# Estimates from a network trained on simulations for possibly hypothetical materials (not calculations)

CsPrHgPo3 (Cmcm)
functional: ML-r²SCAN+rVV10
modulus of rigidity: 11.8 GPa